Estimates for ideal, clean interfaces

estimated r²SCAN+rVV10 predicts that a monoclinic NbSb2 (10-1)/orthorhombic GeSe (100) junction (remark: this method failed a lab check: work of separation) has a work of separation of 0.5 J/m². estimated r²SCAN+rVV10 predicts that P-6m2 MoC(10-10) on Pm-3m ZrRu(111) has a work of separation of 5.1 J/m². estimated r²SCAN+rVV10 predicts that a cubic LuIr2 (100)/rhombohedral Bi4Se3 (0001) junction has a work of separation of 2 J/m². estimated r²SCAN+rVV10 predicts that SrMoO4 (112) covered by AgMg (110) (remark: this method failed a lab check: a work of adhesion's change between two substrates) has a work of separation of 0.7 J/m².